Surrogate-model predictions for materials that may not exist:

Task: estimate the ML-r²SCAN result for the Mg-Rh-Al-In compound Mg3RhAl2In3 (P-62m, #189).
Answer: interband ε2 at 3 eV 15.4

Task: estimate the ML-HSEsol result for Mn2Si3O8 (R-3m, #166).
Answer: estimated direct gap Eg^dir 5.02 eV

Q: What does ML-r²SCAN+U give for EuV4O4(PO4)4 (P-1)?
A: The B/G is 1.79.

Q: What does ML-r²SCAN give for the Sc-Pt-Cu compound ScPtCu (Cmcm, #63)?
A: The atomization energy per atom is 5.39 eV/atom.

Task: estimate the ML-r²SCAN result for the Ca-La-Cu compound CaLa2Cu9 (R-3m, #166).
Answer: lowest plasmon energy ħω_pl 11.4 eV

Q: What does ML-r²SCAN give for the Ca-In compound Ca3In (P63/m, #176)?
A: The unscreened Drude ħω_p is 2.09 eV.

Task: estimate the ML-r²SCAN result for YSm2CH4 (P2/m).
Answer: interband ε2 at 5 eV 5.05

Q: What does ML-r²SCAN give for the Y-Au-Pt-Rh compound Y2AuPt3Rh4 (P-4m2, #115)?
A: The interband ε2 at 1.25 eV is 39.5.

Task: estimate the ML-r²SCAN+rVV10 result for the Ta-Cu compound TaCu2 (P6422, #181).
Answer: magnetic moment 0.000 μ_B/atom

Task: estimate the ML-r²SCAN result for a neutral O vacancy defect in ordered PbHf0.5Ti0.5O3 (I4mm, #107) (O-rich).
Answer: defect formation energy without geometry optimisation 5.7 eV

Task: estimate the ML-r²SCAN shifted to the HSE06 gap result for Rb2Na2Si2PbSe6 (C2, #5).
Answer: real refractive index (589 nm) 2.47

Q: What does ML-r²SCAN give for La4MnOS6 (P63mc)?
A: The highest LO phonon frequency at Γ is 404 1/cm.